* HfGa$_{2}$Sb (P4/mmm): ML-r2SCAN estimated energy band gap 0.00 eV
* InTe$_{2}$ (Pnnm): ML-r²SCAN+rVV10 estimated energy band gap 0.00 eV
* SnAsAuC2 (Aea2): ML-r2SCAN estimated energy band gap 0.00 eV
* C6H9P7O3 (P21/c): ML-r²SCAN+rVV10 estimated energy band gap 4.01 eV
* (NH$_{4}$)$_{2}$CdFeF$_{6}$ (C2/m): ML-r²SCAN+U estimated energy band gap 2.77 eV
* La$_{2}$MgRh$_{3}$B$_{4}$ (P-4m2): ML-r2SCAN estimated energy band gap 0.00 eV
* Ni$_{3}$BiO$_{4}$ (P2/c): ML-r2SCAN estimated energy band gap 0.00 eV
* La$_{3}$SeB$_{2}$ (C2/m): ML-r²SCAN+rVV10 estimated energy band gap 0.00 eV
* Sr$_{4}$CoPb$_{4}$Cl$_{2}$O$_{10}$ (P-1): ML-r²SCAN+U estimated energy band gap 1.87 eV
* CsY2Ag3Te5 (Cmcm): ML-r2SCAN estimated energy band gap 1.30 eV
* ThFe6Co9Pt8 (P6/mmm): ML-r2SCAN estimated energy band gap 0.00 eV
* MgInPS3 (I-42d): ML-r2SCAN estimated energy band gap 1.86 eV
* TmZrGaNi$_{5}$ (Pc): ML-r2SCAN (remark: 4f levels left out) estimated energy band gap 0.00 eV
* K$_{3}$Mg$_{4}$Tl$_{3}$Br$_{9}$Cl$_{5}$ (P4$_{1}$): ML-r²SCAN+rVV10 estimated energy band gap 4.08 eV
* Y$_{4}$Pt$_{2}$Zn (R-3m): ML-r2SCAN estimated energy band gap 0.00 eV
* MgMn$_{2}$As$_{2}$ (P-3m1): ML-r2SCAN estimated energy band gap 0.75 eV